Neural-network predictions for known or invented materials

Sr4ScIn2 (space group R-3m) by ML-r²SCAN -> ε″(633 nm) 13